Machine-learning estimates, not calculations

film of monoclinic MoO2(10-1) on rhombohedral TeO3(0001)
functional: ML-estimated r²SCAN+rVV10
remark: this method failed a lab check: work of separation
interface separation energy: 4.04 J/m^2

Fm-3m Pt(111) on Fm-3m Ag(100)
functional: ML-estimated r²SCAN+rVV10
interface separation energy: 3.08 J/m^2

P63/mmc Ti2AlC(0001) on Cmcm ScSi(111)
functional: ML-estimated r²SCAN+rVV10
interface separation energy: 3.43 J/m^2

film of tetragonal Zr3Ge(100) on cubic YPt2(100)
functional: ML-estimated r²SCAN+rVV10
interface separation energy: 3.66 J/m^2

Fm-3m La(100) on Pm-3m YPt3(100)
functional: ML-estimated r²SCAN+rVV10
interface separation energy: 4.28 J/m^2

Fm-3m Al(111) on Fm-3m SnF3(111)
functional: ML-estimated r²SCAN+rVV10
remark: this method failed a lab check: work of separation
interface separation energy: 0.82 J/m^2

Pnma NdBO3(100) on P4/nmm LaCuOSe(101)
functional: ML-estimated r²SCAN+rVV10
interface separation energy: 0.84 J/m^2

film of cubic Ta(110) on cubic ZrMo2(110)
functional: ML-estimated r²SCAN+rVV10
interface separation energy: 4.5 J/m^2